Learned estimates of DFT results for real and hypothetical materials (not simulated directly).

| crystal | space group | method | remark | result |
|---|---|---|---|---|
| tetragonal TaO₂(100) on top of monoclinic In₂Si₂O₇(010) | - | ML-r2SCAN+rVV10 with HSE06 band edges | this method failed a lab check | electron barrier 0.62 eV |
| monoclinic LiZnGaS₃ | No. 9 | ML-DFT (r2SCAN) | - | static dielectric constant 7.9 |
| ZrV on amorphous HfSiO4 | - | ML-DFT (r2SCAN) | a learned potential made the glass; this method failed a lab check | effective work function 3.91 eV |
| junction between ZnSe and Ge₀.₈₇₅Si₀.₁₂₅ (substrate: In₀.₅₅Ga₀.₄₅As(001)) | - | ML-HSE06+SOC | this method failed a lab check | electron barrier from the first layer into the second -0.29 eV |